Estimated by a model fitted to DFT

Within estimated r2SCAN+rVV10, Pa-3 MgSe2(100) on C2/m CuNbO3(110) is found to have a work of separation per unit area of 1 J/m2.
monoclinic Zn₃Mo₂O₉(101) with a cubic BaTe(100) overlayer was studied in estimated r2SCAN+rVV10, where its work of separation per unit area equals 0.6 J/m2.
P6/mmm TaB2(0001) on Pnma YScO3(001) was studied in estimated r2SCAN+rVV10 (remark: this method failed a lab check: work of separation), where its work of separation per unit area equals 2.4 J/m2.
Within estimated r2SCAN+rVV10, Pm-3m Sc3InN(100) on P3121 IrGe4(10-11) is found to have a work of separation per unit area of 2.7 J/m2.